Predictions of a model fitted to DFT for known or invented materials (not simulated directly):

Calculations on RuSb on diamond(001) with ML-r2SCAN with HSE06 band edges (remark: this method failed a lab check) yield an electron barrier of 4.47 eV. With ML-r2SCAN+U+rVV10, we obtain for Cs2SrPu2PbI12 (No. 2) a hole mass of 12.8 m_e. With ML-r²SCAN, we obtain for Ta2Cr2GaRuO12 (No. 8) a formation energy of -2.37 eV per atom. Calculations on Pbam Y4C5(100) on I222 Ag2BaSnS4(001) with ML-r2SCAN+rVV10 (remark: this method failed a lab check) yield a work of separation of 1.57 J/m². Calculations on the Sr0.5Pb0.5HfO3/KTa0.5Sb0.5O3 interface on a (001) SrTiO3 substrate with an ML model of a dielectric-dependent hybrid + spin-orbit coupling (remark: this method failed a lab check) yield a hole barrier from the first layer into the second of 1.53 eV. Calculations on the (111) surface plane of ScCu2O4 (No. 15) with ML-r2SCAN+U+rVV10 yield an ionization potential of 5.82 eV. Calculations on Be4Zn2Ge6Sb3N9 (No. 4) with ML-r2SCAN+rVV10 yield a formation energy of -0.50 eV per atom. Calculations on the (10-13) surface plane of Ti4AlCu3Si2O5 (No. 157) with ML-r²SCAN yield a surface energy of 1.15 J/m². Calculations on the Zn0.8125Mg0.1875S0.1875Se0.8125/AlP0.625Sb0.375 interface on a (001) GaAs substrate with ML-HSE06 + spin-orbit coupling (remark: this method failed a lab check) yield a hole barrier from the first layer into the second of -1.25 eV. With ML-r2SCAN+rVV10, we obtain for 1L-BiOI on a Ga(010) electrode a unrelaxed work of separation of 0.26 J/m². Calculations on a neutral N vacancy in W2CdN (Cmcm) (N-rich) with ML-GGA-PBEsol yield a formation energy of 1.77 eV. With ML-r²SCAN, we obtain for Ce2PbC2 (C2/c) a formation energy of -0.49 eV per atom. Calculations on the (10-11) surface of Ho2S3 (R-3) (from the bulk band edges) with ML-r²SCAN (remark: 4f levels left out) yield an ionization potential of 6.26 eV. Calculations on Pd(100) (Fm-3m) on ZnSnO3(11-20) (R3c) with ML-r2SCAN+rVV10 with HSE06 band edges (remark: this method failed a lab check) yield an electron barrier of 0.56 eV. Calculations on amorphous Zr33Fe41Cu20Ni6 with ML-r²SCAN (remark: a learned potential made the glass) yield a formation energy of 0.01 eV/atom. With ML-r2SCAN+rVV10, we obtain for Li(110) on ThO2(110) (fluorite structure) (remark: this method failed a lab check) a work of separation of 1.27 J/m².